formula; theory; remark; estimated Tauc gap [eV]
amorphous Ta0.71Pb0.16Al0.13O2.13; ML-r2SCAN with HSE06's shift; "a learned potential made the glass; this method failed a lab check"; 4.50